* P6₃/mmc La(0001)/P3₁21 GaAsO₄(0001) interface: ML-r2SCAN+rVV10 with HSE06 band edges (remark: this method failed a lab check) hole barrier 5.05 eV
* P3̄1m Ta₂N(101̄0)/P1̄ Mg₂V₂O₇(001) interface: ML-r2SCAN+rVV10 with HSE06 band edges (remark: this method failed a lab check) hole barrier 3.84 eV
* P2₁3 CoSi(110)/P6₃/mmc WSe₂(0001) interface: ML-r2SCAN+rVV10 with HSE06 band edges (remark: this method failed a lab check) hole barrier 0.60 eV
* I41/amd Mo2N(001) on R-3m KErS2(10-14): ML-r2SCAN+rVV10 with HSE06 band edges (remark: this method failed a lab check; 4f levels left out) hole barrier 2.58 eV
* Im3̄m W(110)/Pnma CaZnO₂(001) interface: ML-r2SCAN+rVV10 with HSE06 band edges (remark: this method failed a lab check) hole barrier 3.23 eV
* Fd3̄m LaRh₂(100)/P3̄m1 La₂O₃(0001) interface: ML-r2SCAN+rVV10 with HSE06 band edges (remark: this method failed a lab check) hole barrier 3.49 eV
* R3̄m Pt₃Te₄(0001)/P3₁21 GaPO₄(101̄2) interface: ML-r2SCAN+rVV10 with HSE06 band edges (remark: this method failed a lab check) hole barrier 4.19 eV
* Fm3̄m Co₂FeAl(110)/I4̄2d AgInS₂(110) interface: ML-r2SCAN+rVV10 with HSE06 band edges (remark: this method failed a lab check) hole barrier 1.60 eV
* Fm-3m CoSi2(110) on I4/mmm PbF4(001): ML-r2SCAN+rVV10 with HSE06 band edges (remark: this method failed a lab check) hole barrier 3.72 eV
* P6/mmm NbB₂(0001)/R3̄m RbLuSe₂(0001) interface: ML-r2SCAN+rVV10 with HSE06 band edges (remark: this method failed a lab check) hole barrier 0.02 eV
* Fm3̄m DyH₂(111)/P2₁ Te₂O₅(101̄) interface: ML-r2SCAN+rVV10 with HSE06 band edges (remark: this method failed a lab check; 4f levels left out) hole barrier 2.70 eV
* Fm3̄m Pt(100)/I4/mmm Ca₄Bi₂O(001) interface: ML-r2SCAN+rVV10 with HSE06 band edges (remark: this method failed a lab check) hole barrier 0.40 eV
* P6₃/mmc Nd(0001)/P4₂/mnm GeO₂(110) interface: ML-r2SCAN+rVV10 with HSE06 band edges (remark: this method failed a lab check; 4f levels left out) hole barrier 3.78 eV
* I4/mmm WSi₂(101)/F4̄3m CuBr(110) interface: ML-r2SCAN+rVV10 with HSE06 band edges (remark: this method failed a lab check) hole barrier 1.01 eV
* P-3m1 PtSe2(0001) on I4/mmm Li2CN2(101): ML-r2SCAN+rVV10 with HSE06 band edges (remark: this method failed a lab check) hole barrier 0.88 eV
* I4/mcm V₅Si₃(110)/Fm3̄m K₂Se(110) interface, coincidence cell 2: ML-r2SCAN+rVV10 with HSE06 band edges (remark: this method failed a lab check) hole barrier 2.82 eV